Surrogate-model predictions

formula	symmetry	system	method	remark	result
HfO2	Pca21	mobile interstitial B in charge state +1, polar orthorhombic	ML-predicted r2SCAN	-	migration barrier 1.18 eV
rutile GeO2	-	Y at a site normally held by Ge adjacent to As at a site normally held by Ge	estimated HSE06	shallow levels aren't counted	distance of the +1/0 level below the conduction band 3.37 eV
theta-Al2O3	-	C substituting for O adjacent to a single Li atom replacing Al	surrogate HSE06	-	fixed-charge binding energy (q = +3) 5.78 eV
monoclinic ZrO2	-	P_O substitution paired with an extra, interstitial H atom	ML-HSE06	-	binding energy (attraction positive) for P_O(+7) + H_i(+1) → P_O–H_i(+8) -0.79 eV
4H-SiC	-	Sn_Si substitutional defect in the first coordination shell of a single Co interstitial	ML-predicted HSE06	-	charge-neutral pair binding energy 0.13 eV
diamond cubic Si	Fd-3m	nearest-neighbor pair of substitutional In on the Si sublattice and Fe substituting for Si	ML-HSE06	-	charge-conserving binding energy for Fe_Si(0) + In_Si(-1) → Fe_Si–In_Si(-1) 0.24 eV
zinc-blende GaAs	-	Sn at a site normally held by Ga directly beside the O interstitial	surrogate HSE06	-	binding energy (positive if they attract) (between neutral defects) 0 eV
diamond	-	As atom occupying a C site next to a Be interstitial	ML-estimated HSE06	-	defect-pair binding energy for As_C(+1) + Be_i(0) → As_C–Be_i(+1) 0.21 eV
zinc-blende CdTe	F-43m	first-neighbour pair formed by an extra Cr atom between lattice sites and F occupying one Te site	surrogate HSE06	shallow levels aren't counted	transition level for 0/-1 relative to the VBM 1.37 eV
Hf0.5Zr0.5O2 in hafnia's polar orthorhombic form, with Hf and Zr in alternate (001) planes	-	S_O-Mn_i pair	ML-predicted HSE06	shallow levels aren't counted	transition level below conduction band (+6/+5) 4.5 eV
alpha-quartz SiO2	-	Ge on Si's site next to Lu on Si's site	surrogate HSE06	shallow levels aren't counted	transition level above valence band (+1/0) 0.78 eV
wurtzite GaN	P63mc	Na substituting for Ga beside B replacing a Ga atom	estimated HSE06	-	pair binding energy for a Fermi level at the conduction band's bottom 0.4 eV
wurtzite ZnO	P63mc	1NN complex of C at a site normally held by O with C on the O sublattice	ML-estimated HSE06	shallow levels aren't counted	thermodynamic +2/+1 level above the valence band 1.41 eV
β-gallium oxide	C2/m	vanadium in an interstitial position neighboring Ti on the Ga site	ML-HSE	shallow levels aren't counted	(+/0) donor level above the valence band 3.85 eV